amorphous P65Al35 oxide by ML-r2SCAN+rVV10 (remark: a learned potential made the glass) → density 2.47 g/cm³
melt-quenched amorphous Al₀.₄La₀.₃Si₀.₁₉In₀.₁₁O₁.₅₉₅ by ML-r2SCAN+rVV10 (remark: a learned potential made the glass) → density 4.53 g/cm³
melt-quenched amorphous Ta₀.₅Te₀.₀₅S₀.₄₅ by ML-r2SCAN+rVV10 (remark: a learned potential made the glass) → density 10.31 g/cm³
melt-quenched amorphous B₀.₇₃Lu₀.₁₄Si₀.₁₃O₁.₅₆₅ by ML-r2SCAN+rVV10 (remark: a learned potential made the glass) → density 3.13 g/cm³
melt-quenched amorphous ZrLaSiOxNy (Zr:La:Si = 72:16:12, O:N = 60:40) by ML-r2SCAN+rVV10 (remark: a learned potential made the glass) → density 5.44 g/cm³
tungsten-germanium-sulfur glass (57 at.% W, 17 at.% Ge and 26 at.% S) by ML-r2SCAN+rVV10 (remark: a learned potential made the glass) → density 12.62 g/cm³
melt-quenched amorphous Sn₀.₀₅As₀.₄₁Sb₀.₁₅Se₀.₃₉ by ML-r2SCAN+rVV10 (remark: a learned potential made the glass) → density 4.98 g/cm³
amorphous Ge33As11Se56 by ML-r2SCAN+rVV10 (remark: a learned potential made the glass) → density 4.43 g/cm³
melt-quenched amorphous Hf₀.₅₅Ta₀.₄₁Si₀.₀₄O₂.₂₀₅ by ML-r2SCAN+rVV10 (remark: a learned potential made the glass) → density 8.44 g/cm³
melt-quenched amorphous Sn₀.₄₉Ga₀.₂₇Te₀.₁₅Mg₀.₀₉O₁.₇₇₅ by ML-r2SCAN+rVV10 (remark: a learned potential made the glass) → density 5.88 g/cm³
amorphous Sn57Zn33As10 oxide by ML-r2SCAN+rVV10 (remark: a learned potential made the glass) → density 6.15 g/cm³
melt-quenched amorphous Ta₀.₇₅Si₀.₁₈Nb₀.₀₇O₂.₄₁ by ML-r2SCAN+rVV10 (remark: a learned potential made the glass) → density 6.30 g/cm³
melt-quenched amorphous Zn₀.₄₇Ti₀.₂₇In₀.₂₆O₁.₄ by ML-r2SCAN+rVV10 (remark: a learned potential made the glass) → density 5.56 g/cm³
amorphous Hf61Al30Nb9 oxide by ML-r2SCAN+rVV10 (remark: a learned potential made the glass) → density 7.54 g/cm³
melt-quenched amorphous Si₀.₀₇Te₀.₄₉S₀.₄₄ by ML-r2SCAN+rVV10 (remark: a learned potential made the glass) → density 4.17 g/cm³
amorphous Ba80B20 oxide by ML-r2SCAN+rVV10 (remark: a learned potential made the glass) → density 5.22 g/cm³
melt-quenched amorphous Ge₀.₄₉As₀.₁₁Se₀.₄ by ML-r2SCAN+rVV10 (remark: a learned potential made the glass) → density 4.82 g/cm³
melt-quenched amorphous Zr₀.₄₃Ti₀.₂₄Mg₀.₁₂N₀.₂₁ by ML-r2SCAN (remark: a learned potential made the glass) → density 5.32 g/cm³
melt-quenched amorphous Ga₀.₆₁Nb₀.₃₂Ti₀.₀₇O₁.₈₅₅ by ML-r2SCAN+rVV10 (remark: a learned potential made the glass) → density 4.75 g/cm³
melt-quenched amorphous Zr₀.₄₃Hf₀.₃₃La₀.₂₄O₁.₈₈ by ML-r2SCAN+rVV10 (remark: a learned potential made the glass) → density 6.94 g/cm³
melt-quenched amorphous Ni₀.₅₈Si₀.₄₂ by ML-r2SCAN (remark: a learned potential made the glass) → density 6.69 g/cm³
melt-quenched amorphous B₀.₅Si₀.₄₄Li₀.₀₆O₁.₆₆ by ML-r2SCAN+rVV10 (remark: a learned potential made the glass) → density 2.05 g/cm³
amorphous Se54Fe35Hf11 oxide by ML-r2SCAN+rVV10 (remark: a learned potential made the glass) → density 4.81 g/cm³
melt-quenched amorphous Si₀.₈₃B₀.₁₁Al₀.₀₆O₁.₉₁₅ by ML-r2SCAN+rVV10 (remark: a learned potential made the glass) → density 2.18 g/cm³